KLiPuSe3 (space group Cmcm); ML-r2SCAN; Poisson ratio 0.260
La5Ga2Te (space group I4/mcm); ML-r2SCAN; compressional wave velocity 3.35 km/s
Zn2V2O7 (space group C2/c); ML-r2SCAN; effective LO phonon energy ħω_LO 66.0 meV
YCr2OsPd4Rh (space group Pnma); ML-r2SCAN; compressional wave velocity 4.89 km/s
NaTiIr2RuPt8 (space group P4/mbm); ML-r2SCAN; quasi-static Q_LSPR (−ε1/ε2) at 633 nm 0.37
Ag2InSi (space group Pmmn); ML-r2SCAN; interband imaginary permittivity ε″ at 0.75 eV 55
BaB12I12 (space group Cc); ML-r2SCAN shifted to the HSE06 gap; direct absorption coefficient at 589 nm 0.0 per μm
TiNi2B4 (space group Immm); ML-r2SCAN (remark: probably metallic, and in good metals electrons carry most of the heat); κph,min 2.67 W m-1 K-1
AgGa5Te8 (space group P-42m); ML-r2SCAN+rVV10; hole effective mass along the c axis 3.4 m_e
Sr3MnSiS7 (space group I4mm), at T = 300 K; ML-r2SCAN+U; upper cut-off frequency enclosing 90% of the integrated spectral thermal conductivity κ(ω) 148 cm^-1
RbCuCoCl4 (space group I-4); ML-r2SCAN+U+rVV10 shifted to the HSE06 gap; E_onset (direct absorption, α = 10/μm) 3.68 eV
Ni2TaIn (space group Fm-3m); ML-r2SCAN; reflectance trough wavelength 656 nm
Mg3PdPt2In3 (space group P-62m); ML-r2SCAN; reflectivity (650 nm) 75.1 %
SrYNi2Al4 (space group Amm2); ML-r2SCAN (remark: probably metallic, and in good metals electrons carry most of the heat); κph,min 0.95 W m-1 K-1
BaSr3Ca8(BO3)8 (space group P222); ML-r2SCAN; valence-band density-of-states effective mass 4.9 m_e
La2RhPt3Si4 (space group P-4m2); ML-r2SCAN; rms band velocity at the Fermi level 4.61 ×10⁵ m/s